These calculated values have been blurred a little, so none is exact

1. bixbyite In$_{2}$O$_{3}$ (Ia$\bar{3}$), sulfur interstitial migration, doubly positive: approximate DFT-r2SCAN E$_{m}$ (3D) 1.22 eV
2. bulk 2H-MoS$_{2}$ (P6$_{3}$/mmc), lithium interstitial migration, singly positive: approximate DFT-r2SCAN migration barrier in the (0 0 1) plane 0.77 eV
3. MgO, titanium interstitial migration, net charge +4: approximate DFT-r2SCAN (remark: In r2SCAN another form that isn't compact lies up to 0.3 eV below the one that the barrier counts from) E$_{m}$ (3D) 2.3 eV
4. GaAs, helium interstitial migration, net charge 0: approximate DFT-r2SCAN E$_{m}$ (3D) 1.03 eV